Estimated by a model fitted to DFT

ML-HSE06 run on monoclinic HfO2, Ni_i interstitial next to an extra, interstitial O atom (remark: shallow levels aren't counted) finished: +1/0 level, VBM-referenced = 1.87 eV
ML-predicted HSE06 run on h-BN in P63/mmc, Cl on the N site paired with a H_i interstitial finished: reaction energy gain for Cl_N(+2) + H_i(+1) → Cl_N–H_i(+3) = -1.49 eV
ML-estimated HSE06 run on rutile SnO2 in P42/mnm, first-neighbour pair formed by the S_O substitutional defect and one C atom in an interstitial position (remark: shallow levels aren't counted) finished: location of ε(+4/+2) above the valence band edge = 1.81 eV
ML-estimated r2SCAN run on cuprite Cu2O, Ag interstitial with charge +1 finished: kinetic barrier to long-range diffusion = 0.27 eV